| Compound | Theory | Remark | low-frequency dielectric constant |
|---|---|---|---|
| amorphous Hf49Ti43La8 oxide | ML-r2SCAN | a learned potential made the glass | 23.3 |
| a-TiO2–WO3–SrO–SiO2 (75 mol% TiO2, 10 mol% WO3, 9 mol% SrO, 6 mol% SiO2) | ML-r2SCAN | a learned potential made the glass | 23.4 |